Estimates, from a fitted model

# ML-estimated ionization potential [eV]; ML-estimated energy gap [eV]; ML-estimated Debye temperature [K]; ML-estimated tensile modulus [GPa]
aluminium monotelluride is 5.30 2.08 199 37.1
CdK2I4 is 6.48 3.61 109 13.5
W0.98Ti0.02S2 [P63/mmc] is 5.59 2.00 255 101
BaCoC4(SAs)4 is 6.21 2.35 189 25.0
H5BaC2SN6Cl is 7.12 4.08 258 24.8
IrNaK2C6N6 is 8.37 6.16 214 21.7
In0.73Al0.27N is 5.81 1.88 467 182
CsSrAs is 2.31 1.32 144 23.8
GeP2H16C6F2 is 7.61 5.87 231 10.4
GaP0.84Sb0.16 is 5.57 1.82 397 123
Sr4NaGe3S10Cl is 6.27 2.98 262 48.4
Sn2SeS [Pnma, #62] is 4.91 0.96 201 48.6
Zn0.76Be0.24Se is 6.57 3.19 303 86
CaYSi4O7 is 5.91 3.94 542 130
Tl3Sb7S13 is 5.33 1.71 168 29.1
Au0.78Al0.27Ga0.73Se2 is 6.20 1.85 177 43.3
CuBa0.03C0.97SNI0.01 is 5.64 3.85 254 39.8
K4YFeF9 is 4.38 4.05 332 50
InGeS3 is 6.72 2.20 225 47.5
Bi2Se2.2S0.8 [R-3m, #166] is 5.93 0.37 187 52
Na4La6W2O17 is 5.49 3.63 354 116
H6ZrSnCl3N is 6.84 3.28 213 20.9
LiSr2CN2Cl3 is 6.73 5.16 266 43.0
LuRb3Sb2I9Cl3 is 6.15 2.20 111 15.2